Within ML-r²SCAN+rVV10, Cu3TaTeS3 (R3m) is found to have a hole effective mass of 0.77 mₑ.
CeO2(SeO3) (P21/m) was studied in ML-r²SCAN+rVV10, where its hole effective mass equals 3.5 mₑ.